In place of calculations or measurements, all entries below give a machine-learned model's estimate of what the named method would yield. Some random noise has been added.

The value we adopt for the ML-predicted r²SCAN interface segregation energy (referenced to the dopant inside the semiconductor, negative if the best interface site attracts it) of an extra Cu atom between lattice sites at the buried interface of Au-covered Ge(001) (remark: an idealized interface) is -1.9 eV.
Estimated bulk-to-interface segregation energy for an interstitial Li atom in the interfacial region of Cr3Ge (A15)/SiGe(001) (remark: an idealized interface) (ML-predicted r²SCAN): -0.92 eV.
[ML-predicted r²SCAN] The bulk-to-interface segregation energy for substitutional Mg on the Si site at the buried interface of Y3Ge5-covered Si(111) (remark: an idealized interface) is -2.0 eV.
ML-predicted r²SCAN interface segregation energy (referenced to the dopant inside the semiconductor, negative if the best interface site attracts it) for the Mn_i defect placed at the Ta2B-on-Si(001) interface (remark: an idealized interface): -2.1 eV.
This section concerns an interface between ScSi and SiGe(001) containing the Au interstitial (remark: an idealized interface), whose dopant segregation energy (best interface site relative to the semiconductor interior, negative if the interface is preferred) in ML-predicted r²SCAN is -2.5 eV.
Density functional theory with ML-predicted r²SCAN puts the segregation energy per atom (most stable interface position minus a position inside the semiconductor) for an interstitial Cr atom at the boundary between Si(001) and a film of Cr3Si (A15) (remark: an idealized interface) at -2.2 eV.
Evaluating the interfacial dopant segregation energy for an extra Au atom between lattice sites where TiNi2Ga meets Si(001) (remark: an idealized interface) with ML-predicted r²SCAN gives -1.8 eV.
